Estimates from a network trained on simulations for known or invented materials (not calculations):

compound  space group  system  method  lattice thermal conductivity (c) [W/(m K)]
triclinic YIn2Ga3Se9  P-1  for T = 300 K  ML-r2SCAN+rVV10  0.91
AgH2SbS4  I-42m  at 300 K  ML-r2SCAN meta-GGA  0.66
tetragonal Ba3GeS5  I4/mcm  for T = 300 K  ML-r2SCAN+rVV10  0.83
monoclinic GeSi2O2  P2_1  for T = 300 K  ML-r2SCAN meta-GGA  10.9
CuSiSe2  I-42d  at 300 K  ML-r2SCAN meta-GGA  3.8
rhombohedral germanium monosulfide  R3m  for T = 300 K  ML-r2SCAN+rVV10  1.99
Cs4RbLiGa2F12  R-3m  at 300 K  ML-r2SCAN meta-GGA  0.69
monoclinic TlCrP2S7  C2  for T = 300 K  ML-r2SCAN meta-GGA  0.36
monoclinic LiPr2(CN2)2F3  C2/c  for T = 300 K  ML-r2SCAN meta-GGA  2.24
tetragonal PtPdF4  I4/mcm  for T = 300 K  ML-r2SCAN meta-GGA  8.1
tetragonal NaSmTe2  I-4m2  for T = 300 K  ML-r2SCAN meta-GGA  1.55
triclinic C5H12CuIN2S  P-1  for T = 300 K  ML-r2SCAN meta-GGA  1.03
rhombohedral Zr3Mo(AsO4)6  R3  for T = 300 K  ML-r2SCAN meta-GGA  0.87
orthorhombic Nb3Al2S2Br18  Cmc2_1  for T = 300 K  ML-r2SCAN+rVV10  0.43
monoclinic Ba2SrSc2As4  C2/m  for T = 300 K  ML-r2SCAN+rVV10  1.87
Cu2MnGeTe2S2  C2  at 300 K  ML-r2SCAN meta-GGA  4.7